PrOCl (001)/ScAlN<sub>2</sub> (110) [wurtzite (10-10)] junction by ML-r2SCAN+rVV10 with HSE06 band edges (remark: 4f levels left out) → VBO (PrOCl relative to ScAlN<sub>2</sub>) -2.65 eV
Si (100)/NdGaO<sub>3</sub> (001) junction, fit 2 by ML-r2SCAN+rVV10 with HSE06 band edges (remark: 4f levels left out) → VBO (Si relative to NdGaO<sub>3</sub>) 3.90 eV
K<sub>2</sub>SnCl<sub>6</sub> (100)/PdSe (001) junction by ML-r2SCAN+rVV10 with HSE06 band edges → VBO (K<sub>2</sub>SnCl<sub>6</sub> relative to PdSe) -2.43 eV
CuPN<sub>2</sub> (100)/LaTaO<sub>4</sub> (001) junction by ML-r2SCAN+rVV10 with HSE06 band edges → VBO (CuPN<sub>2</sub> relative to LaTaO<sub>4</sub>) 1.92 eV
BeO<sub>2</sub>H<sub>2</sub> (101)/ZnWO<sub>4</sub> (010) junction by ML-r2SCAN+rVV10 with HSE06 band edges → VBO (BeO<sub>2</sub>H<sub>2</sub> relative to ZnWO<sub>4</sub>) -0.46 eV
BaZnF<sub>4</sub> (010)/CuCl (110) junction by ML-r2SCAN+rVV10 with HSE06 band edges → VBO (BaZnF<sub>4</sub> relative to CuCl) -3.73 eV
CaHI (001)/BaZnF<sub>4</sub> (110) junction by ML-r2SCAN+rVV10 with HSE06 band edges → VBO (CaHI relative to BaZnF<sub>4</sub>) 1.89 eV
SnS<sub>2</sub> (0001)/Ge (110) junction, fit 2 by ML-r2SCAN+rVV10 with HSE06 band edges → VBO (SnS<sub>2</sub> relative to Ge) -1.68 eV
Cr<sub>2</sub>O<sub>3</sub> (0001)/HfSe<sub>2</sub> (0001) junction by ML-r2SCAN+rVV10 with HSE06 band edges → VBO (Cr<sub>2</sub>O<sub>3</sub> relative to HfSe<sub>2</sub>) -0.88 eV
R-3m SrCN2(01-12) on P42/ncm AuI(001) by ML-r2SCAN+rVV10 with HSE06 band edges → VBO (SrCN<sub>2</sub> relative to AuI) -0.02 eV
BaTe (100)/ThOS (001) junction by ML-r2SCAN+rVV10 with HSE06 band edges → VBO (BaTe relative to ThOS) 1.41 eV
SiS<sub>2</sub> (010)/HoAuSn (110) junction by ML-r2SCAN+rVV10 with HSE06 band edges (remark: 4f levels left out) → VBO (SiS<sub>2</sub> relative to HoAuSn) -2.95 eV